Estimates for ideal, clean interfaces

Mo(110)/InNbO4(010) was studied in estimated r²SCAN+rVV10 (remark: this method failed a lab check: work of separation), where its work of separation per unit area equals 2.31 J/m2.
Within estimated r²SCAN+rVV10, Ti4O5(100)/ZrSi(111) is found to have a work of separation per unit area of 2.24 J/m2.
Fm-3m ScSb(100) on Fm-3m HfN(100) was studied in estimated r²SCAN+rVV10, where its work of separation per unit area equals 1.37 J/m2.
Pb(111)/PtSi(100) was studied in estimated r²SCAN+rVV10, where its work of separation per unit area equals 1.91 J/m2.
Ar(111)/PdS(101) was studied in estimated r²SCAN+rVV10, where its work of separation per unit area equals 0.15 J/m2.
ZrRh3(100)/CrB4(101) was studied in estimated r²SCAN+rVV10, where its work of separation per unit area equals 4.78 J/m2.
Within estimated r²SCAN+rVV10, K2Te(111)/Bi2MoO6(120) is found to have a work of separation per unit area of 0.63 J/m2.
Within estimated r²SCAN+rVV10, Pmmn RuB2(110) on P31c Si3N4(10-10) (remark: this method failed a lab check: work of separation) is found to have a work of separation per unit area of 2.46 J/m2.
Within estimated r²SCAN+rVV10, BaNb4O6(100)/LaN(100) (remark: this method failed a lab check: work of separation) is found to have a work of separation per unit area of 2.17 J/m2.
Within estimated r²SCAN+rVV10, PtTe2(0001)/trigonal La2O3(01-11) (remark: this method failed a lab check: work of separation) is found to have a work of separation per unit area of 0.49 J/m2.
Hf3Si2(100)/Fe3Al2Si4(010) was studied in estimated r²SCAN+rVV10, where its work of separation per unit area equals 3.81 J/m2.
ZrO2-terminated BaZrO3(001) (cubic perovskite type) covered by K(110) was studied in estimated r²SCAN+rVV10 (remark: this method failed a lab check: a work of adhesion's change between two substrates), where its interface separation energy equals 0.63 J/m2.
Sr2TiO4(001) (K2NiF4 type) covered by Sc(0001) was studied in estimated r²SCAN+rVV10 (remark: this method failed a lab check: a work of adhesion's change between two substrates), where its interface separation energy equals 1.75 J/m2.
V2C(110)/HfRu(110) was studied in estimated r²SCAN+rVV10, where its work of separation per unit area equals 4.15 J/m2.
Within estimated r²SCAN+rVV10, Cmcm SrSn(010) on R-3 CaSnO3(01-12) (remark: this method failed a lab check: work of separation) is found to have a work of separation per unit area of 0.93 J/m2.
Fm-3m LaTe(100) on P-3m1 PtSe2(0001) was studied in estimated r²SCAN+rVV10, where its work of separation per unit area equals 1.24 J/m2.
Within estimated r²SCAN+rVV10, HoAs(100)/Nb2B3(010) is found to have a work of separation per unit area of 2.3 J/m2.
Cu2CdSiTe4(001)/TbNiSb(100) was studied in estimated r²SCAN+rVV10, where its work of separation per unit area equals 1.34 J/m2.
TaNi2(001)/Rh(111) was studied in estimated r²SCAN+rVV10, where its work of separation per unit area equals 4.98 J/m2.
Within estimated r²SCAN+rVV10, NbRh3(100)/Hf3Te2(001) is found to have a work of separation per unit area of 1.93 J/m2.
Si(111)/monoclinic HfO2(10-1) was studied in estimated r²SCAN+rVV10, where its work of separation per unit area equals 1.78 J/m2.
Within estimated r²SCAN+rVV10, I41md NbAs(001) on R-3c ZnCO3(10-14) (remark: this method failed a lab check: work of separation) is found to have a work of separation per unit area of 1.68 J/m2.
HfSi(110)/YIr2(100) was studied in estimated r²SCAN+rVV10, where its work of separation per unit area equals 3.87 J/m2.
Within estimated r²SCAN+rVV10, Nb2B3(010)/Ni2Si(101) is found to have a work of separation per unit area of 4.4 J/m2.